Machine-learning estimates, not calculations

orthorhombic BiInO3(100) covered by orthorhombic SrHfO3(010) was studied in ML-r2SCAN+rVV10, where its work of separation per unit area equals 1.29 J m-2.

Within ML-r2SCAN+rVV10, hexagonal MoTe2(0001) covered by B27-TiB(101) (remark: this method failed a lab check: work of separation) is found to have a work of separation per unit area of 1.66 J m-2.

Within ML-r2SCAN+rVV10, a film of Cu(001) on orthorhombic perovskite-type CaTiO3(001) (remark: this method failed a lab check: a work of adhesion's change between two substrates) is found to have an interface separation energy of 0.97 J m-2.

P-3m1 CaMg2N2(0001) on P42/ncm AuI(001) was studied in ML-r2SCAN+rVV10, where its work of separation per unit area equals 0.35 J m-2.

Within ML-r2SCAN+rVV10, I4/mmm HfH2(101) on P63/mmc Ru(10-10) is found to have a work of separation per unit area of 4.07 J m-2.

Fd-3m NdPt2(110) on Cmcm YGe(010) was studied in ML-r2SCAN+rVV10, where its work of separation per unit area equals 2.91 J m-2.

C2/m CoGe(100) on Pnma ScAlO3(100) was studied in ML-r2SCAN+rVV10 (remark: this method failed a lab check: work of separation), where its work of separation per unit area equals 1.44 J m-2.

Within ML-r2SCAN+rVV10, P-1 CaGe2O5(10-1) on R-3m SrCeN2(10-14) is found to have a work of separation per unit area of 1.53 J m-2.

P6/mmm SrPd5(0001) on Fm-3m Rh(111) was studied in ML-r2SCAN+rVV10, where its work of separation per unit area equals 3.97 J m-2.

Within ML-r2SCAN+rVV10, CsCl-type YbIn(111) covered by fcc Pd(110) is found to have a work of separation per unit area of 3.7 J m-2.

I4/mmm HfH2(101) on P-31c Ti6O(0001) was studied in ML-r2SCAN+rVV10, where its work of separation per unit area equals 3.46 J m-2.

Within ML-r2SCAN+rVV10, Fm-3m Be2C(111) on I4/mmm Th2N2Te(103) is found to have a work of separation per unit area of 1.01 J m-2.

fcc Cu(111) covered by tetragonal Pt3Ge(101) was studied in ML-r2SCAN+rVV10, where its work of separation per unit area equals 3.2 J m-2.

Within ML-r2SCAN+rVV10, Pm-3m K3OI(100) on P4/nmm TmOI(001) is found to have a work of separation per unit area of 0.5 J m-2.

Within ML-r2SCAN+rVV10, cubic GaAs(100) covered by orthorhombic FeB(210) (remark: this method failed a lab check: work of separation) is found to have a work of separation per unit area of 1.47 J m-2.

Within ML-r2SCAN+rVV10, cubic MgSe2(110) covered by trigonal ZrS2(0001) is found to have a work of separation per unit area of 0.25 J m-2.

cubic Ti2C(111) covered by cubic LaB6(111) was studied in ML-r2SCAN+rVV10, where its work of separation per unit area equals 3.82 J m-2.

cubic NaF(100) covered by cubic RbH(100) was studied in ML-r2SCAN+rVV10, where its work of separation per unit area equals 0.22 J m-2.

Within ML-r2SCAN+rVV10, α-Pt2Si(112) covered by monoclinic Ti8Se3(20-1) is found to have a work of separation per unit area of 4.34 J m-2.

Within ML-r2SCAN+rVV10, R3m CsGeI3(11-20) on Fm-3m MgO(100) is found to have a work of separation per unit area of 0.2 J m-2.

tetragonal HgCdTe2(100) [zincblende (110)] covered by tetragonal Nb3Si2(100) was studied in ML-r2SCAN+rVV10 (remark: this method failed a lab check: work of separation), where its work of separation per unit area equals 2.02 J m-2.

Within ML-r2SCAN+rVV10, monoclinic ZrTe3(001) covered by tetragonal Zr3Te(110) is found to have a work of separation per unit area of 2.68 J m-2.

CsCl-type LiTl(110) covered by tetragonal W5Si3(100) was studied in ML-r2SCAN+rVV10, where its work of separation per unit area equals 1.86 J m-2.

Within ML-r2SCAN+rVV10, I4/mcm Ni2B(110) on Fm-3m LaSe(100) is found to have a work of separation per unit area of 2.34 J m-2.

cubic ScS(100) covered by hcp Er(10-10) was studied in ML-r2SCAN+rVV10, where its work of separation per unit area equals 1.62 J m-2.

face-centered cubic Ag(111) covered by B2 TbMg(111) was studied in ML-r2SCAN+rVV10, where its work of separation per unit area equals 2.14 J m-2.

Within ML-r2SCAN+rVV10, P21/m MoTe2(001) on P63/mmc Cd(10-10) is found to have a work of separation per unit area of 0.55 J m-2.

R3m GeTe(11-20) on R-3m KDyS2(10-14) was studied in ML-r2SCAN+rVV10, where its work of separation per unit area equals 0.42 J m-2.

Ni(001) on LaPO4(001) (monazite structure) was studied in ML-r2SCAN+rVV10 (remark: this method failed a lab check: a work of adhesion's change between two substrates), where its interface separation energy equals 1.14 J m-2.

Within ML-r2SCAN+rVV10, Fm-3m Ag(100) on Pnma SrNbO3(101) is found to have a work of separation per unit area of 1.42 J m-2.

Within ML-r2SCAN+rVV10, orthorhombic CsS(010) covered by bcc Mo(110) (remark: this method failed a lab check: work of separation) is found to have a work of separation per unit area of 1.42 J m-2.

Within ML-r2SCAN+rVV10, rhombohedral Ni3C(10-14) covered by cubic Sc3InN(100) is found to have a work of separation per unit area of 3.73 J m-2.